| formula | symmetry | system | theory | remark | result |
|---|---|---|---|---|---|
| PdHf₂O₆ | C2/c, monoclinic | Hf vacancy diffusion, ion charge: 3, path: the easiest | ML-HSE06 on a learned potential's paths | - | activation energy for migration 2.58 eV |
| HfSiS–single-layer MoSi₂N₄ interface | - | - | ML-r2SCAN+rVV10 | - | unrelaxed interfacial cleavage energy 0.32 J m⁻² |
| InₓGa₁₋ₓP (x = 0.1875)/GaAs₁₋ₓSbₓ (x = 0.1875) heterojunction, (001) orientation, at the in-plane lattice constant of GaAs | - | - | ML-HSE06+SOC | this method failed a lab check | valence band step from the second layer to the first layer -0.66 eV |
| Mg₆Ga₂₁B₃As₂₈ | C2/m, monoclinic | - | ML-r2SCAN+rVV10 | - | hole effective mass 0.60 m₀ |
| KRbNpPt₃O₁₂ | R3m, rhombohedral | - | ML-r²SCAN | - | Drude plasma frequency 1.01 eV |
| Rb₂BeH₄ | Pnma, orthorhombic | Beᵢ | ML-r2SCAN with HSE06 band edges | further charges may be stable | (0/-) thermodynamic transition level above the valence band edge 4.85 eV |
| ordered MgTe₀.₂₅Se₀.₇₅ | R3m, rhombohedral | - | ML-r2SCAN+rVV10 | - | bulk modulus K 47.2 GPa |
| amorphous Hf44La26N20Y10 oxide | - | - | ML-r²SCAN | a learned potential made the glass | DC dielectric constant 20.1 |
| BaZr4(PO4)6 | R-3 | Pt on Ba's site | ML-HSE | further charges may be stable | (0/-) thermodynamic transition level above the valence band edge 4.10 eV |
| GaSb/In0.125Al0.125Ga0.75Sb on InAs(110) | - | - | ML-HSE06+SOC | this method failed a lab check | valence band step from the second layer to the first layer -0.01 eV |
| α-Ga₂O₃ (0001) contacted by ruthenium dioxide | - | - | ML-r²SCAN | - | specific interfacial energy 1.21 J m⁻² |
| Ag | Fm-3m | dilute W solute | ML-r²SCAN | - | enthalpy of solution from the pure element 3.40 eV |
| Li₂CoN(112̄) surface | P2₁/c, monoclinic | - | ML-GGA-PBEsol | - | work function Φ 2.88 eV |
| amorphous Nb-doped SiO₂ (10 cation % Nb) | - | - | ML-HSE | a learned potential made the glass | predicted Eg (with band tails) 5.51 eV |
| ordered CaGa₂Sn₀.₅Ge₁.₅ | P4̄m2, tetragonal | - | ML-r²SCAN | - | Drude plasma frequency 5.46 eV |
| indium phosphide (100) contacted by YIn | - | - | ML-r²SCAN | - | specific interfacial energy -0.90 J m⁻² |
| Sc₃MgIn | I4mm, tetragonal | neutral V_Mg, under magnesium-rich conditions | ML-r²SCAN | - | energy of formation 1.28 eV |
| Rh | Fm-3m | dilute Ag solute | ML-r²SCAN | - | enthalpy of solution from the pure element 1.13 eV |
| YNbPd₂Se₅ | P3, trigonal | - | ML-HSE | - | predicted bandgap energy 0.00 eV |
| K₃GeTe₃(010) surface | C2/m, monoclinic | - | ML-r2SCAN+rVV10 | - | surface energy per unit area 0.30 J m⁻² |
| In₀.₁₈₇₅Al₀.₇₅Ga₀.₀₆₂₅As₀.₁₈₇₅P₀.₈₁₂₅/In₀.₃₇₅Al₀.₆₂₅As₀.₄₃₇₅P₀.₅₆₂₅ heterojunction, (001) orientation, at the in-plane lattice constant of GaAs | - | - | ML-HSE06+SOC | this method failed a lab check | conduction band step from the first layer to the second layer 0.21 eV |
| Be₁₀AlCl₃F₂₀ | C2, monoclinic | S_Cl | ML-HSE | further charges may be stable | (+/0) thermodynamic transition level above the valence band edge 1.66 eV |
| Hf₆InCo₄Bi₂O₂₁ | C2/c, monoclinic | - | ML-r2SCAN+U | - | hole effective mass 9.9 m₀ |
| Fr₃RhH₆ | Fm3̄m, cubic | - | ML-r²SCAN | - | predicted bandgap energy 2.95 eV |